Within ML-r2SCAN shifted to the HSE06 gap, IrPTe (space group Pca2₁) is found to have an ideal solar cell efficiency for a 0.5 μm thick absorber with direct absorption only of 11.7 %.
Al on Mg's site in CaMgSi2O6 (space group C2/c) (in the growth that favours it most) was studied in ML-r2SCAN with HSE06 band edges (remark: further charges may be stable), where its defect formation energy at the valence band maximum (q = +1) equals -3.93 eV.